ML-DFT (r2SCAN) predicts that K3Ca2Ta4AuO12F8 [P-1] has a spin-orbit-corrected cohesive energy E<sub>coh</sub> of 5.71 eV per atom.